Surrogate-model predictions

aluminum arsenide, N interstitial migration, 3- charge state | ML-r2SCAN | migration barrier: 1.57 eV
zircon-type hafnium silicate, Mn interstitial migration, 1+ charge state | estimated r2SCAN | migration barrier: 0.67 eV
Y2O3 (Ia-3), Cl migration by the interstitial mechanism, bixbyite, charge +1 | ML-r2SCAN | migration barrier: 1.51 eV
tetragonal zirconium dioxide, Se interstitial migration, 6+ charge state | ML-predicted r2SCAN | migration barrier: 2.88 eV
silicon, Cr interstitial migration, 2+ charge state | ML-r2SCAN | migration barrier: 0.91 eV
monoclinic hafnia, Pd interstitial migration, neutral charge state | ML-estimated HSE06 | migration barrier: 2.33 eV
gallium phosphide, Ru interstitial migration, 2+ charge state | ML-estimated HSE06 | migration barrier: 1.4 eV
bixbyite scandia, Sn interstitial migration, 2+ charge state | ML-HSE06 | migration barrier: 1.56 eV
ordered crystalline IGZO, Ti interstitial migration, 3+ charge state | ML-r2SCAN | migration barrier: 1.16 eV
zinc oxide, B interstitial migration, 1- charge state | ML-estimated r2SCAN | migration barrier: 1.38 eV
AlN (P63mc), As migration by the vacancy mechanism, wurtzite, on N's site, paired with a vacancy of N, charge +3 | surrogate HSE06 | migration barrier: 3.31 eV
ZnS (F-43m), Hf migration by the interstitial mechanism, zinc-blende, charge +4 | ML-predicted HSE06 | migration barrier: 1.75 eV